Approximate values: calculated results with some random noise added.

We report the approximate dielectric-dependent hybrid with spin–orbit coupling barrier height for holes going from PbSn<sub>0.5</sub>Ti<sub>0.5</sub>O<sub>3</sub> to Ba<sub>0.5</sub>Pb<sub>0.5</sub>TiO<sub>3</sub> for the junction between PbTi<sub>0.5</sub>Sn<sub>0.5</sub>O<sub>3</sub> and Pb<sub>0.5</sub>Ba<sub>0.5</sub>TiO<sub>3</sub> grown on Ba<sub>0.5</sub>Pb<sub>0.5</sub>TiO<sub>3</sub>(001) as -0.03 eV.
At the approximate HSE06 with spin–orbit coupling level, the barrier height for holes going from Si<sub>0.21875</sub>Ge<sub>0.78125</sub> to Si<sub>0.40625</sub>Ge<sub>0.59375</sub> for the junction between Ge<sub>0.78125</sub>Si<sub>0.21875</sub> and Ge<sub>0.59375</sub>Si<sub>0.40625</sub> grown on Si(001) is 0.0 eV.
The approximate HSE06 with spin–orbit coupling number for the barrier height for holes going from Hg<sub>0.3125</sub>Zn<sub>0.6875</sub>S<sub>0.5</sub>Te<sub>0.5</sub> to Hg<sub>0.0625</sub>Cd<sub>0.9375</sub>S of Hg0.3125Zn0.6875S0.5Te0.5/Hg0.0625Cd0.9375S on InP(001) is 0.7 eV.
Density functional theory with approximate HSE06 with spin–orbit coupling puts the barrier height for holes going from Hg<sub>0.1875</sub>Cd<sub>0.8125</sub>Se<sub>0.875</sub>Te<sub>0.125</sub> to Al<sub>0.8125</sub>Ga<sub>0.1875</sub>Sb for the junction between Hg<sub>0.1875</sub>Cd<sub>0.8125</sub>Se<sub>0.875</sub>Te<sub>0.125</sub> and Ga<sub>0.1875</sub>Al<sub>0.8125</sub>Sb grown on GaSb(110) at about -1.02 eV.
For the junction between Cd<sub>0.6875</sub>Zn<sub>0.3125</sub>S and Hg<sub>0.25</sub>Zn<sub>0.75</sub>S<sub>0.8125</sub>Se<sub>0.1875</sub> grown on GaAs(001), the approximate HSE06 with spin–orbit coupling barrier height for holes going from Zn<sub>0.3125</sub>Cd<sub>0.6875</sub>S to Hg<sub>0.25</sub>Zn<sub>0.75</sub>S<sub>0.8125</sub>Se<sub>0.1875</sub> is about -0.17 eV.
Going by approximate HSE06 with spin–orbit coupling, the barrier height for holes going from GaAs<sub>0.1875</sub>P<sub>0.625</sub>Sb<sub>0.1875</sub> to Al<sub>0.4375</sub>Ga<sub>0.5625</sub>P<sub>0.625</sub>Sb<sub>0.375</sub> for GaAs0.1875P0.625Sb0.1875/Al0.4375Ga0.5625P0.625Sb0.375 on GaAs(001) should be -0.17 eV.
With approximate HSE06 with spin–orbit coupling, the barrier height for holes going from In<sub>0.9375</sub>Ga<sub>0.0625</sub>As<sub>0.75</sub>Sb<sub>0.25</sub> to InAs for the junction between In<sub>0.9375</sub>Ga<sub>0.0625</sub>As<sub>0.75</sub>Sb<sub>0.25</sub> and indium arsenide grown on GaSb(001) is 0.05 eV.
